Approximate values from a learned model for possibly hypothetical materials (not simulated directly):

ML-r2SCAN+rVV10 gives MgAlAgPd (Amm2) a predicted E_gap of 0.0 eV.
ML-r2SCAN+rVV10 with HSE06 band edges predicts that orthorhombic CsS(011)/cubic Ge(111) has a VBO (CsS relative to Ge) of -1.1 eV.